Values estimated by a neural network (not first-principles results)

1. CrFe7OsO11 in Pc, Ag on Fe's site: ML-r2SCAN+rVV10 with HSE06 band edges (remark: further charges may be stable) Ec − ε(0/−) 1.0 eV
2. Sn3TiO8 in I-42m, Sm on Sn's site: ML-r2SCAN with HSE06 band edges (remark: further charges may be stable; 4f levels left out) Ec − ε(0/−) 3.2 eV
3. orthorhombic Ca2Al2Sn2O9 in Pbcn, substitutional N on the O site (NO): ML-HSE06 hybrid DFT (remark: further charges may be stable) Ec − ε(0/−) 2.4 eV
4. hexagonal HgMo3S6 in P6322, substitutional N on the S site (NS): ML-r2SCAN with HSE06 band edges (remark: further charges may be stable) Ec − ε(0/−) 0.9 eV
5. tetragonal MnZn3Se4 in I-42m, Se-site vacancy (VSe): ML-DD-RSH-CAM (remark: further charges may be stable) Ec − ε(0/−) 0.3 eV
6. orthorhombic CaIn2S4 in Cccm, substitutional Ni on the In site (NiIn): ML-r2SCAN with HSE06 band edges (remark: further charges may be stable) Ec − ε(0/−) 2.3 eV
7. cubic CdRh2Se4 in Fd-3m, Se-site vacancy (VSe): ML-r2SCAN with HSE06 band edges (remark: further charges may be stable) Ec − ε(0/−) 0.3 eV
8. Ag2ZnGeS4 in I-4, Ag vacancy: ML-r2SCAN with HSE06 band edges (remark: further charges may be stable) Ec − ε(0/−) 2.0 eV